Surrogate-model predictions

compound; space group; system; method; result
θ-Al2O3; -; nearest-neighbor pair of a S_O substitution and B substituting for Al; surrogate HSE06; energy lowering upon pairing, B_Al(+1) + S_O(+3) → B_Al–S_O(+4) 1.36 eV
bixbyite In2O3; Ia-3; complex of gallium on the indium site and sodium substituting for indium; surrogate HSE06; binding energy of the neutral pair 0.49 eV
monoclinic O2Zr; P21/c; yttrium at the zirconium position paired with an interstitial vanadium atom; ML-hybrid DFT (HSE06); binding energy (positive if they attract) (Y_Zr(-1) + vanadium_i(+1) → Y_Zr–vanadium_i(0)) 0.42 eV
4H-SiC; -; nearest-neighbour configuration of one Sr atom in place of a host C atom and an interstitial F atom; estimated HSE06; binding energy with the Fermi level at the valence band's top 1.53 eV
monoclinic HfO2; P21/c; one F atom in an interstitial position adjacent to C at a site normally held by Hf; estimated HSE06; binding energy (positive if they attract) (C_Hf(+1) + F_i(+1) → C_Hf–F_i(+2)) 1.1 eV
wurtzite AlN; P63mc; extra C atom between lattice sites in the first coordination shell of Na occupying one Al site; ML-predicted HSE06; energy released by the reaction Na_Al(0) + C_i(+4) → Na_Al–C_i(+4) 2.31 eV
quartz (SiO2); P3221; Sn_Si-Y_Si pair; ML-predicted HSE06; binding energy of the -2 complex -0.99 eV
β-Ga2O3; -; nearest-neighbour pair of a single Li atom replacing Ga and the In_Ga substitutional defect; ML-estimated HSE06; energy lowering upon pairing, In_Ga(0) + Li_Ga(-2) → In_Ga–Li_Ga(-2) 0.04 eV
bixbyite Sc2O3; -; one Si atom in place of a host Sc atom as a nearest neighbour of the Y_Sc substitutional defect; ML-estimated HSE06; charge-conserving binding energy for Si_Sc(+1) + Y_Sc(0) → Si_Sc–Y_Sc(+1) 0.26 eV
wurtzite GaN; -; N occupying one Ga site paired with the C-on-N substitution at nearest-neighbour distance; surrogate HSE06; binding energy (positive if they attract) (C_N(+1) + N_Ga(+2) → C_N–N_Ga(+3)) 2.52 eV
zinc-blende ZnS; F-43m; complex of a C_S substitution and substitutional O on the S sublattice; estimated HSE06; complex binding energy for total charge +2 0.41 eV
diamond cubic Si; Fd-3m; nearest-neighbor pair of an extra, interstitial Fe atom and an As_Si substitution; ML-HSE06; binding energy when E_F lies at the valence band's top -0.45 eV